Machine-learning estimates, not calculations

monoclinic hafnium oxide (space group P2_1/c), C_{i}–Na_{Hf} pair by ML-DFT-HSE06 (remark: shallow levels aren't counted) → transition level above valence band (+1/-1) 3.55 eV
ZrO2 (space group P21/c), Zn migration by the interstitial mechanism, monoclinic, charge 0 by ML-DFT-r2SCAN → migration barrier 2.2 eV
wurtzite aluminum nitride (space group P6_3mc), Y_{Al}–Te_{N} pair by estimated DFT-HSE06 (remark: shallow levels aren't counted) → transition level above valence band (+1/0) 5.05 eV
Al2O3 (space group R-3c), As migration by the interstitial mechanism, corundum, charge +1 by ML-DFT-HSE06 → migration barrier 2.17 eV
diamond cubic Si (space group Fd-3m), In on Si's site next to O on Si's site by estimated DFT-HSE06 → binding energy (positive if they attract) (Fermi level at the valence band's top) 2.08 eV
3C-silicon carbide, V_{Si}-mediated Na_{Si} diffusion, 1+ charge state by ML-estimated DFT-r2SCAN → migration barrier 5.41 eV
wurtzite gallium nitride, Sr_{Ga}–O_{N} pair by ML-DFT-HSE06 → binding energy (positive if they attract) (O_N(+1) + Sr_Ga(0) → O_N–Sr_Ga(+1)) 0.86 eV
zincite (zinc oxide), Ti_{Zn}–Li_{Zn} pair by estimated DFT-HSE06 → binding energy (positive if they attract) (Li_Zn(-1) + Ti_Zn(+2) → Li_Zn–Ti_Zn(+1)) 1.12 eV
Ga2O3 (space group C2/m), La migration by the vacancy mechanism, β-phase, on Ga's site, paired with a vacancy of Ga, charge -3 by ML-estimated DFT-r2SCAN → migration barrier 2.45 eV
rock-salt titanium carbide, V_{C}-mediated K_{C} diffusion by ML-DFT-r2SCAN → migration barrier 4.35 eV